Estimates, from a fitted model

Columns: ML-estimated forbidden gap [eV]; ML-estimated Young's modulus [GPa]
Zn4Te6H2Se2O23, 3.7 58
CsPbI1.77Br1.23, 2.1 18.0
calcium titanium zinc oxide (CaTi4Zn3O12) [Im-3, #204], 3.0 250
magnesium zinc cadmium selenide (MgZn2.76Cd0.24Se4), 2.9 63
rubidium erbium copper telluride (Rb2ErCu3Te4), 1.3 41.1
zinc bismuth selenide (ZnBi4Se7), 0.65 47.8
ZnAs0.08Sb1.92MoO7, 3.2 58
LiBrO2, 3.3 34.0
aluminum indium nitride (Al0.2In0.8N) [P6_3mc, #186], 1.6 169
In2S2.19Te0.81, 2.0 32.7
MgBi2Mo0.1W0.9O7, 3.1 123
sodium chromium platinum oxide (NaCr0.5Pt1.5O4), 1.3 127
Nb2Tl4S10.9O0.1, 1.8 25.9
copper silver indium telluride (Cu0.84Ag0.16InTe2), 1.0 49.6
magnesium erbium oxide (MgErO3), 5.6 215
Ho0.75Nd0.25AlO3, 6.9 291